Estimates, from a fitted model

# ML-estimated formation enthalpy [eV/at.]; ML-estimated thermal conductivity [W m⁻¹ K⁻¹]; ML-estimated bulk modulus B [GPa]; ML-estimated Debye temperature [kelvin]; ML-estimated linear thermal expansivity [ppm/°C]
CsN is -0.19 1.25 13.6 120 32.6
SiSO4 is -2.08 5.4 26.1 430 20.3
K2ReH6 (space group #225) is -0.20 2.27 15.2 230 33.2
TaGdSi2C2 is -0.54 17.2 160 430 7.5
HoIO (space group #129) is -3.01 3.05 40.6 200 17.8
Li2Fe7F15 is -2.52 2.39 86 420 15.9
LiIn3 is -0.21 86 40.3 170 30.7
La2Tb2Ce2P4O19 is -3.49 2.75 124 450 7.5
Sr6MnGe4 is -0.59 1.10 42.6 230 17.1
W3SO8 is -1.99 5.1 70 310 8.7
Ca6Dy2Bi6SO17 is -2.40 1.18 61 280 11.4
TmMgFeO4 is -2.92 5.3 160 520 8.2
F4O4N2SBr2 is -0.67 0.94 9.0 160 34.5
germanium(II) oxide (space group #225) is -1.33 6.4 48.9 380 15.9
cadmium nitride is 0.25 6.5 112 280 14.0
Eu0.98Mg0.02O is -3.15 2.59 110 350 15.6
Gd6Fe23 is -0.07 13.0 115 330 11.7
SiCu2 is -0.06 71 134 380 16.3
BaZr12N21 is -1.53 7.1 201 560 7.6
Li6LaSb2P is -0.90 1.75 40.1 350 21.3
LiK2IO is -1.62 0.97 24.1 230 27.6
Tb3BO6 is -3.66 2.93 158 420 8.1
ZnSnI6 is -0.54 0.72 12.2 120 24.6
Ge3B2As4 is -0.06 15.2 60 350 7.8
NbDy2 is 0.01 10.7 60 190 9.4
DyTeO4Cl is -2.20 3.07 64 280 11.3
Co0.96Be0.04O0.56 is -0.87 4.42 189 440 12.9
N6O is 0.54 2.32 8.1 200 31.9
PCI is 0.63 4.38 9.4 130 25.3
V8Nb3 is -0.06 16.3 170 330 7.9
Cs3YOF4 is -3.27 0.65 30.1 190 24.2
GeIN is -0.12 5.6 31.0 220 13.7